Within ML-r²SCAN, NiY$_{6}$S$_{5}$ [No. 12] (remark: probably metallic, and in good metals electrons carry most of the heat) is found to have a minimum lattice thermal conductivity of 0.89 W/(m K). Within ML-r²SCAN, La2Au5Zn5 [Pmmm] is found to have a predicted band gap with spin-orbit coupling of 0.00 eV. A Ge vacancy in GeC (germanium carbide) [No. 156] (defect formation energy minimized over growth conditions) was studied in ML-r2SCAN with HSE06 band edges (remark: further charges may be stable), where its formation energy with Fermi level at valence band top (charge +2) equals 4.09 eV. Within ML-r2SCAN+rVV10, Bi$_{3}$K$_{3}$Sb$_{2}$As$_{2}$ [No. 71] is found to have an interband ε2 (0.75 eV) of 26.2. Within ML-r2SCAN+rVV10, TiRb$_{2}$TeS$_{2}$ [No. 63] is found to have an electron mass (along c) of 0.35 m_e. Within ML-r²SCAN, Mg4Ti9Ag3Au2 [P-6m2] is found to have a reflectance (550 nm) of 58.1 %. Within ML-r2SCAN+rVV10, V$_{3}$ThYbFrTe$_{10}$ [No. 166] is found to have a lowest plasma frequency of 0.30 eV. Within ML-r²SCAN, Fe$_{96}$Zr$_{4}$ metallic glass (remark: a learned potential made the glass) is found to have a mean bond length of 2.620 Å. Na$_{3}$VO$_{8}$C [No. 8] was studied in ML-r²SCAN, where its size of hydrostatic d equals 1.80 pC/N. Within ML-r²SCAN, NiZn$_{3}$La [No. 221] is found to have a mean field temperature of 51 K. Within ML-r²SCAN, Ni$_{2}$Ga$_{6}$InMg [No. 131] is found to have a daylight through a 10 nm film of 13.9 %. Within ML-r²SCAN, Hf$_{3}$N$_{4}$ (trihafnium tetranitride) [No. 55] is found to have a vibrational free energy (200 K) of 54.8 meV/atom. a-Ag$_{22}$Sb$_{27}$Se$_{51}$ was studied in ML-r2SCAN+rVV10 (remark: a learned potential made the glass), where its mean coordination equals 3.7. PdSc$_{2}$ [No. 62] was studied in ML-r²SCAN, where its interband ε2 (0.5 eV) equals 54. the interface of Zn$_{x}$Cd$_{1-x}$Se (x = 0.1875) with In$_{x}$Ga$_{1-x}$P (x = 0.5625) on a (001) InP substrate was studied in ML-HSE06+SOC, where its predicted first layer's gap equals 1.43 eV. Within ML-r²SCAN, Pd$_{3}$CaAs [No. 107] is found to have a reflectance (550 nm) of 52.2 %.